Estimates for ideal, clean interfaces

| Formula | Functional | Remark | Work of separation (WoS) [J/m^2] |
|---|---|---|---|
| Pm-3m TiRe(100) on I-42m Cu2CdGeTe4(001) | surrogate r2SCAN+rVV10 | this method failed a lab check: work of separation | 2.83 |
| Ru₇B₃(11-20) on a Th(111) substrate | surrogate r2SCAN+rVV10 | - | 4.68 |